Output of a DFT surrogate for materials that may not exist (not simulated directly).

Ge0.15625Si0.84375/Ge0.71875Si0.28125 interface on GaAs0.625Sb0.375(110) by ML-HSE06+SOC (remark: this method failed a lab check) => valence-band edge of the first layer above that of the second layer -0.29 eV
In0.25Ga0.75As0.5625Sb0.4375/Zn0.6875Cd0.3125Se0.5625Te0.4375 interface on In0.375Al0.625As(001) by ML-HSE06+SOC (remark: this method failed a lab check) => valence-band edge of the first layer above that of the second layer 0.79 eV
In0.125Al0.875As0.375P0.625/In0.0625Al0.6875Ga0.25As0.0625P0.75Sb0.1875 on Si0.53125Ge0.46875(001) by ML-HSE06+SOC (remark: this method failed a lab check) => valence-band edge of the first layer above that of the second layer -0.45 eV
Ga0.875In0.125As/GaP0.9375As0.0625 interface on Al0.625Ga0.375P(001) by ML-HSE06+SOC (remark: this method failed a lab check) => valence-band edge of the first layer above that of the second layer 0.72 eV
In0.3125Al0.25Ga0.4375As/Ga0.9375In0.0625As interface on AlSb(001) by ML-HSE06+SOC (remark: this method failed a lab check) => valence-band edge of the first layer above that of the second layer -0.21 eV
InP/In0.875Al0.125As0.625P0.375 interface on InAs(001) by ML-HSE06+SOC (remark: this method failed a lab check) => valence-band edge of the first layer above that of the second layer -0.14 eV
In0.3125Al0.125Ga0.5625N/Ga0.4375Al0.5625N interface on In0.125Ga0.875N(0001) by ML-HSE06+SOC (remark: this method failed a lab check) => valence-band edge of the first layer above that of the second layer 0.44 eV
AlAs0.125P0.3125Sb0.5625/Ga0.25In0.75P interface on In0.375Al0.625As(001) by ML-HSE06+SOC (remark: this method failed a lab check) => valence-band edge of the first layer above that of the second layer 0.46 eV
Ga0.5In0.5As/Al0.5625Ga0.4375As0.25Sb0.75 interface on In0.8125Al0.1875As(001) by ML-HSE06+SOC (remark: this method failed a lab check) => valence-band edge of the first layer above that of the second layer -0.18 eV
In0.125Al0.875P/In0.125Ga0.875As on GaAs(001) by ML-HSE06+SOC (remark: this method failed a lab check) => valence-band edge of the first layer above that of the second layer -0.92 eV
Al0.0625In0.9375P/AlAs interface on InP(110) by ML-HSE06+SOC (remark: this method failed a lab check) => valence-band edge of the first layer above that of the second layer -0.09 eV
In0.1875Ga0.8125As0.5625P0.4375/AlP interface on GaAs0.5P0.5(110) by ML-HSE06+SOC (remark: this method failed a lab check) => valence-band edge of the first layer above that of the second layer 1.00 eV
CdSe/CdS0.25Se0.625Te0.125 on InP(001) by ML-HSE06+SOC (remark: this method failed a lab check) => valence-band edge of the first layer above that of the second layer -0.13 eV
MgSe/In0.1875Al0.125Ga0.6875Sb interface on GaSb(001) by ML-HSE06+SOC (remark: this method failed a lab check) => valence-band edge of the first layer above that of the second layer -2.29 eV
CdTe/Hg0.4375Cd0.5Mg0.0625Te interface on CdTe(001) by ML-HSE06+SOC (remark: this method failed a lab check) => valence-band edge of the first layer above that of the second layer -0.19 eV
Ga0.75In0.25Sb/AlSb0.6875As0.3125 interface on In0.375Al0.625Sb(001) by ML-HSE06+SOC (remark: this method failed a lab check) => valence-band edge of the first layer above that of the second layer 0.42 eV
Ga0.125In0.875As/In0.25Ga0.75As0.5Sb0.5 interface on InP(001) by ML-HSE06+SOC (remark: this method failed a lab check) => valence-band edge of the first layer above that of the second layer -0.37 eV
Si0.3125Ge0.6875/Si0.40625Ge0.59375 on Ge(001) by ML-HSE06+SOC (remark: this method failed a lab check) => valence-band edge of the first layer above that of the second layer 0.05 eV
Ga0.0625In0.9375P/AlSb0.3125As0.6875 interface on InP(001) by ML-HSE06+SOC (remark: this method failed a lab check) => valence-band edge of the first layer above that of the second layer -0.34 eV
Al0.5Ga0.5As0.625Sb0.375/In0.25Al0.625Ga0.125As interface on AlP0.6875Sb0.3125(001) by ML-HSE06+SOC (remark: this method failed a lab check) => valence-band edge of the first layer above that of the second layer 0.58 eV
AlSb0.75P0.25/InSb0.125As0.875 interface on InAs(001) by ML-HSE06+SOC (remark: this method failed a lab check) => valence-band edge of the first layer above that of the second layer -0.05 eV
AlSb0.6875As0.3125/In0.125Al0.375Ga0.5As interface on Ge0.9Sn0.1(001) by ML-HSE06+SOC (remark: this method failed a lab check) => valence-band edge of the first layer above that of the second layer 0.48 eV
Zn0.0625Cd0.9375Te/Zn0.25Mg0.75Te on InAs0.5Sb0.5(001) by ML-HSE06+SOC (remark: this method failed a lab check) => valence-band edge of the first layer above that of the second layer 0.59 eV
Si0.375Ge0.53125Sn0.09375/Si0.78125Ge0.21875 on Ge0.9Sn0.1(001) by ML-HSE06+SOC (remark: this method failed a lab check) => valence-band edge of the first layer above that of the second layer 0.18 eV
InAs/In0.75Al0.25As0.4375Sb0.5625 interface on InP(001) by ML-HSE06+SOC (remark: this method failed a lab check) => valence-band edge of the first layer above that of the second layer -0.48 eV
AlAs/Sn0.09375Ge0.90625 interface on GaAs(001) by ML-HSE06+SOC (remark: this method failed a lab check) => valence-band edge of the first layer above that of the second layer -1.44 eV
CdS0.6875Se0.0625Te0.25/Ga0.9375In0.0625Sb interface on In0.375Al0.625As(001) by ML-HSE06+SOC (remark: this method failed a lab check) => valence-band edge of the first layer above that of the second layer -1.49 eV
Zn0.25Cd0.75S/Si0.28125Ge0.71875 on Ge(110) by ML-HSE06+SOC (remark: this method failed a lab check) => valence-band edge of the first layer above that of the second layer -1.80 eV
Ga0.8125In0.1875As/Zn0.4375Mg0.5625S0.4375Se0.5625 interface on InP(001) by ML-HSE06+SOC (remark: this method failed a lab check) => valence-band edge of the first layer above that of the second layer 1.56 eV
In0.3125Ga0.6875As0.875P0.125/Al0.625In0.375P interface on Ge(110) by ML-HSE06+SOC (remark: this method failed a lab check) => valence-band edge of the first layer above that of the second layer 0.91 eV
Ge0.875Si0.125/Sn0.125Si0.875 interface on Si0.25Ge0.75(001) by ML-HSE06+SOC (remark: this method failed a lab check) => valence-band edge of the first layer above that of the second layer 0.38 eV
Ga0.75Al0.25N/In0.125Al0.625Ga0.25N interface on Mg0.3125Zn0.6875O(10−10) by ML-HSE06+SOC (remark: this method failed a lab check) => valence-band edge of the first layer above that of the second layer 0.11 eV